Estimated by a model fitted to DFT

With ML-HSE06, we obtain for lithium on the aluminum site beside carbon substituting for aluminum in alpha-Al2O3 in R-3c (remark: shallow levels aren't counted) a +1/0 level relative to the VBM of 1.21 eV.
With surrogate HSE06, we obtain for the C_Hf-W_Hf complex in monoclinic HfO2 a complex binding energy for total charge 0 of 0.55 eV.
Calculations on C on Si's site next to Sn on Si's site in 4H-SiC in P63mc with ML-estimated HSE06 yield a binding energy of the neutral pair of 0.19 eV.
Calculations on an extra, interstitial F atom beside an extra, interstitial Co atom in silicon with surrogate HSE06 (remark: shallow levels aren't counted) yield a transition level below conduction band (+2/0) of 0.88 eV.
Calculations on Hf on Ga's site next to interstitial vanadium (V, which isn't a vacancy) in wurtzite GaN in P63mc with surrogate DFT-HSE06 yield a pairing energy for neutral pair from neutral constituents (> 0 is attractive) of 0.59 eV.
Calculations on the first-neighbour pair formed by a single Ge atom replacing Hf and C occupying one Hf site in HfZrO4 in Pc (an ordered alloy) with ML-HSE06 (remark: shallow levels aren't counted) yield a thermodynamic +2/+1 level above the valence band of 0.81 eV.